Estimates, from a fitted model

ML-estimated band gap [eV]:
LiAl0.15Ga0.85O2, 5.61
MnMoBr3, 2.53
Sm9AlGa3CoO21, 3.63
CeVS4, 1.22
CdSnSb2, 0.09
BaErNaTe3, 2.13
Ag5Se2Br [P21/c], 0.92
CaCrI5O16, 2.77